Machine-learning estimates for materials that may not exist (not simulated directly):

crystal & space group & case & theory & remark & result \\
\hline
Ti8Ge3Sb2Ru9Rh & I4/mmm & - & ML-r2SCAN & - & imaginary dielectric function ε_2 (interband only) at 1.5 eV 22.3 \\
ZnGa2GeN4 & I-42m & Pt_Zn & ML-r²SCAN with HSE06 band edges & further charges may be stable & (+/0) CTL below the CBM 1.56 eV \\